All results below come from a machine-learned surrogate that estimates what the named method would give; none is a calculation or measurement. Some random noise has been added.

Note that the ML-estimated DFT (r2SCAN) relaxed work of separation (impurity left on the energetically preferred surface) for a film of V(110) on LaInO3(100) (orthorhombic perovskite structure) with an amount of Cl equivalent to 0.56 ML at the interface (remark: not checked against measurements) is 0.4 J/m2.
Property: interfacial segregation energy; system: the Al_Ge substitutional defect located at the Ge(001)/Zr3Au (relaxed from COD 1510331) boundary (remark: an idealized interface); ML-estimated DFT (r2SCAN) value: about -0.8 eV.
ML-estimated r²SCAN+rVV10 predicts the work of separation (relaxed, with the impurity staying on whichever surface gives the lower energy) for the interface between Ir(001) and Pd2Si(10-11) (Fe2P structure) containing N at 0.72 monolayer coverage (remark: this method has passed no lab check, and failed one on pairs that react) to be 1.9 J/m2.
For the complex formed when an extra Cr atom between lattice sites joins the In3V cluster in diamond-cubic Ge (Fd-3m, No. 227) (remark: all defects neutral), the interstitial-to-cluster binding energy expected from ML-estimated hybrid DFT (HSE06) is 1.9 eV.
This section concerns an interface holding Cr at an areal density of 11.3 nm^-2 between CuZn(110) and TaSi2(11-21) (C40 structure) (remark: this method has passed no lab check, and failed one on pairs that react), whose work of separation after relaxation in ML-estimated r²SCAN+rVV10 is 3.7 J/m2.
